bilayer of CrCl2 by ML-r2SCAN+rVV10 (remark: this method failed a lab check) → work of separation 0.207 J/m²
BaSe3 (P-421m), F on Se's site by ML-DD-RSH-CAM (remark: further charges may be stable) → transition level above valence band (+1/0) 0.51 eV
KRhF4 (C2/c, No. 15) by ML-HSE06 → predicted band gap 3.27 eV
ordered Ga0.25Al0.75Sb (I-42m, No. 121), Cu(i) by an ML model of the study of a defect (r2SCAN, against HSE06's band edges) (remark: further charges may be stable) → defect's formation energy in mid-gap, under the growth that favours it 1.33 eV
C6H5Br3S (C2/c, No. 15) by ML-r2SCAN+rVV10 → predicted band gap 2.63 eV
Ag3Te2(110) slab (P-42_1m, No. 113) by ML-LDA → work function 5.29 eV
Co2FeIn(331) slab (Fm-3m, No. 225) by ML-r2SCAN → work function 4.30 eV
Li10Fe4Sn3IrO18 (P-3m1, No. 164) by ML-r2SCAN+U → predicted band gap 0.50 eV
Ba2SnO4 (I4/mmm), K on Ba's site by ML-DD-RSH-CAM (remark: further charges may be stable) → transition level above valence band (0/-1) 1.79 eV
Ti2Hf3O10 (Cmm2) by ML-HSE06 → shear modulus 102 GPa
N8H14O12Sr2 (P2_1/c, No. 14) by ML-r2SCAN and r2SCAN+rVV10 → static dielectric constant 5.79
Y3WO6F3 (P63/m) by ML-HSE06 → predicted band gap 4.96 eV
single-layer Bi2Te3 contacted by Y(0001) by ML-r2SCAN+rVV10 with HSE06 band edges (remark: this method failed a lab check) → electron barrier -0.68 eV
ZrRuO4(010) slab (P2_12_12, No. 18) by ML-r2SCAN → work function 5.54 eV
Ag2IF·H2O (P21) by ML-r2SCAN (remark: without LO-TO splitting) → highest zone-center phonon frequency 3300 cm-1
YTi gate on amorphous Al2O3 by ML-r2SCAN (remark: a learned potential made the glass) → unrelaxed work of separation 3.78 J/m²
junction between Ge0.90625Si0.09375 and Ge0.46875Si0.53125, strained to Ge (001) by ML-HSE06 + SOC (remark: this method failed a lab check) → hole barrier from the first layer into the second 0.24 eV
ordered K2Ba0.5Ca0.5SeS (P-1, No. 2), temperature: 300 by ML-r2SCAN+rVV10 → mean lattice thermal conductivity with one isotope of each element at 300 K by the Boltzmann equation in r2SCAN 1.20 W/(m K)
MgAu contact on diamond(001) by ML-r2SCAN → interface energy 4.42 J/m²
Ti3In on amorphous HfO2 by ML-r2SCAN (remark: a learned potential made the glass) → unrelaxed work of separation 2.86 J/m²
Pb5S2Br6 (P-1, No. 2) by ML-r2SCAN+rVV10 → predicted band gap 2.46 eV
Tc3Mo2As (P2_12_12_1, No. 19) by ML-r2SCAN+rVV10 → shear modulus 83 GPa
Nb3Ag12SbBr8F24 (C2/m) by ML-r2SCAN → formation energy -1.89 eV/atom
CaNd3AgGe2Se9 (P-1) by ML-r2SCAN → bulk modulus 46.9 GPa
C18H15ClN2O2 (P-1, No. 2) by ML-r2SCAN+rVV10 → formation energy -0.11 eV/atom
Ti2SiS5(40-1) slab (C2/m, No. 12) by ML-r2SCAN+rVV10 → work function 5.31 eV
RbLaSe2 (R-3m), (10-14) surface, from the bulk band edges by ML-r2SCAN+rVV10 → ionization energy 4.91 eV
BaZn2Mo4 (Cmmm, No. 65) by ML-r2SCAN → formation energy 0.09 eV/atom
Ag(001) on MoSi2(101) (molybdenum disilicide structure) by ML-r2SCAN+rVV10 (remark: this method failed a lab check) → work of separation 2.38 J/m²
K2Pt3O8 (C2/m, No. 12) by ML-r2SCAN → plasma frequency 0.61 eV
In0.75Ga0.25P/AlAs0.9375P0.0625 on GaP(110) by ML-HSE06 + SOC (remark: this method failed a lab check) → electron barrier from the first layer into the second -0.05 eV
AgZn2InS4 (I-42m), (101) surface, from the bulk band edges by ML-r2SCAN+rVV10 → ionization energy 6.06 eV